Learned estimates of DFT results for real and hypothetical materials (not simulated directly).

Task: estimate the ML-r²SCAN shifted to the HSE06 gap result for Mo3SnSr4O15 (space group I41/amd).
Answer: Abbe number 29.9

Task: estimate the ML-r²SCAN shifted to the HSE06 gap result for SrIn(HF2)F4 (space group P-1).
Answer: Abbe number 96

Task: estimate the ML-r²SCAN shifted to the HSE06 gap + SOC result for Be2CO3F2 (space group Cmm2).
Answer: Abbe number 94

Task: estimate the ML-r²SCAN+U shifted to the HSE06 gap result for La3SeMn8O20 (space group Pm).
Answer: Abbe number 15.1